{"formula": "ZnBe2MgSe4", "sg": "I-4, no. 82", "xc": "ML-HSE06", "estimated band gap [eV]": 3.61}
{"formula": "TiPbTeO6", "sg": "P312, no. 149", "xc": "ML-HSE06", "estimated band gap [eV]": 2.78}